Machine-learning estimates, not calculations

Calculations on NbPd3 (001) on AgAuF4 (100) with estimated r2SCAN+rVV10 (remark: this method failed a lab check: work of separation) yield an interfacial work of separation of 4 J/m2.

With estimated r2SCAN+rVV10, we obtain for Cmce CoGe2(110) on P3121 Te(10-10) (remark: this method failed a lab check: work of separation) an interfacial work of separation of 1.6 J/m2.

With estimated r2SCAN+rVV10, we obtain for MoSe2 (0001) on RbTbS2 (10-14) an interfacial work of separation of 0.3 J/m2.

With estimated r2SCAN+rVV10, we obtain for Ni (110) on Cu2MgSiS4 (010) (remark: this method failed a lab check: work of separation) an interfacial work of separation of 1.7 J/m2.

With estimated r2SCAN+rVV10, we obtain for Cu2CdSnTe4 (001) on CaTe (100) an interfacial work of separation of 0.6 J/m2.

With estimated r2SCAN+rVV10, we obtain for YbHg (110) on CdF2 (110) (remark: this method failed a lab check: work of separation) an interfacial work of separation of 2.2 J/m2.

Calculations on Li (110) on MgF2 (100) with estimated r2SCAN+rVV10 (remark: this method failed a lab check: work of separation) yield an interfacial work of separation of 0.6 J/m2.

With estimated r2SCAN+rVV10, we obtain for P4/nmm ZrS(001) on R-3 Mo3Te4(10-11) an interfacial work of separation of 0.7 J/m2.

Calculations on ZnCN2 (110) on In2Ge2O7 (010) with estimated r2SCAN+rVV10 yield an interfacial work of separation of 1 J/m2.

Calculations on Ba3V2O8 (01-12) on LaCuOSe (102) with estimated r2SCAN+rVV10 yield an interfacial work of separation of 0.9 J/m2.

Calculations on P-3m1 PdTe2(0001) on Fm-3m PtSn2(111) with estimated r2SCAN+rVV10 yield an interfacial work of separation of 0.7 J/m2.

With estimated r2SCAN+rVV10, we obtain for Pm-3n Mo3Ge(100) on P42/mnm TaO2(100) an interfacial work of separation of 2.5 J/m2.

With estimated r2SCAN+rVV10, we obtain for ZnSnF6 (01-12) on AlN (11-20) an interfacial work of separation of 2.4 J/m2.

With estimated r2SCAN+rVV10, we obtain for Au(001) on Sc-ended ScB2(11−21) (aluminium diboride structure) (remark: this method has passed no lab check, and failed one on pairs that react) an interfacial work of separation of 2.7 J/m2.

With estimated r2SCAN+rVV10, we obtain for I-42d CuBS2(101) on P2/c MgWO4(110) an interfacial work of separation of 0.7 J/m2.

Calculations on Fm-3m Rh(111) on Pnma IrGe(001) with estimated r2SCAN+rVV10 yield an interfacial work of separation of 3.6 J/m2.

With estimated r2SCAN+rVV10, we obtain for Ni (111) on Pb (110) an interfacial work of separation of 2.3 J/m2.

Calculations on Pt2Ge (10-10) on Pb (110) with estimated r2SCAN+rVV10 yield an interfacial work of separation of 2 J/m2.

Calculations on Ir3Si (101) on ScAs (100) with estimated r2SCAN+rVV10 yield an interfacial work of separation of 2.7 J/m2.

Calculations on Ir4Si5 (10-1) on Pd2Si (10-10) with estimated r2SCAN+rVV10 yield an interfacial work of separation of 3.4 J/m2.

With estimated r2SCAN+rVV10, we obtain for TiSb2 (101) on Bi2O2Te (112) (remark: this method failed a lab check: work of separation) an interfacial work of separation of 0.9 J/m2.

Calculations on SrSn (111) on VTc (100) with estimated r2SCAN+rVV10 yield an interfacial work of separation of 2.6 J/m2.

With estimated r2SCAN+rVV10, we obtain for Ti3AlN (100) on Ge (100) (remark: this method failed a lab check: work of separation) an interfacial work of separation of 3.3 J/m2.

Calculations on B6As (01-12) on hexagonal GaN (10-10) with estimated r2SCAN+rVV10 yield an interfacial work of separation of 2.9 J/m2.

With estimated r2SCAN+rVV10, we obtain for Cu(001) on CdF2(110) (fluorite structure) (remark: this method failed a lab check: a work of adhesion's change between two substrates) an interfacial work of separation of 1.1 J/m2.

With estimated r2SCAN+rVV10, we obtain for Co2FeAl (110) on Pt2Ge3 (001) an interfacial work of separation of 2.8 J/m2.

With estimated r2SCAN+rVV10, we obtain for Au (100) on Ti5Si3 (10-10) an interfacial work of separation of 3.8 J/m2.

Calculations on Fe2O3 (0001) on AlSb (111)A with estimated r2SCAN+rVV10 yield an interfacial work of separation of 2 J/m2.

Calculations on TaAs (001) on Nb3Sn (110) with estimated r2SCAN+rVV10 yield an interfacial work of separation of 4.7 J/m2.

Calculations on P63mc CdS(11-20) on I-42d SiO2(001) with estimated r2SCAN+rVV10 yield an interfacial work of separation of 1.5 J/m2.

Calculations on P63/mmc SrIn2P2(0001) on C2/c CaGa4O7(110) with estimated r2SCAN+rVV10 yield an interfacial work of separation of 1.6 J/m2.

Calculations on Cr5B3 (112) on PtSe2 (0001) with estimated r2SCAN+rVV10 yield an interfacial work of separation of 2.4 J/m2.